Q: What does ML-r²SCAN with hybrid band edges give for the a-Si₀.₇Al₀.₃O₁.₁₃P₀.₄₈/GaN interface (remark: a learned potential made the glass; this method failed a lab check)?
A: The electron barrier is 3.2 eV.